Estimates, from a fitted model

Columns: ML-estimated coefficient of linear thermal expansion [×10⁻⁶ K⁻¹]; ML-estimated total thermal conductivity [W/(m K)]; ML-estimated incompressibility [GPa]; ML-estimated melting point [K]; ML-estimated hardness [GPa]
Sn2SNa is 21.7 12.1 32.0 800 0.90
Zr3Ge6Al4Mo6C2 is 8.9 7.9 163 1800 5.7
tin cobalt oxide (Sn0.72Co0.28O2) is 6.3 13.9 194 1700 12.2
gadolinium scandium silicide (Gd4ScSi4) is 10.7 2.49 77 1900 4.95
CrSb3S9 (Cc) is 14.5 1.36 25.0 810 1.53
intermetallic Tl8Ag5 is 28.1 33.6 46.8 590 0.65
intermetallic Mo0.4V0.6 is 7.8 62 213 2200 4.48
intermetallic Mg0.73Li0.27 is 33.3 113 30.0 790 0.57
lanthanum chloride (La3Cl2) is 15.3 14.6 47.5 1300 1.52
rubidium aluminum fluoride (Rb2AlF5) is 26.0 1.59 27.7 1000 1.46
samarium lithium cobalt chloride (Sm3Li12Co2Cl25) is 26.6 0.85 28.2 760 1.30
titanium hafnium fluoride (TiHfF7) is 2.1 2.78 61 1300 5.2
Sr3Ni1.5Fe0.5O7 is 12.0 2.00 121 1500 7.1
ZrKr is 17.5 25.0 57 1200 2.93
cesium sodium chloride (Cs0.1Na0.9Cl) is 40.7 2.81 23.6 990 0.206
Pr2Hf2S2O5 is 7.2 3.47 130 2300 7.8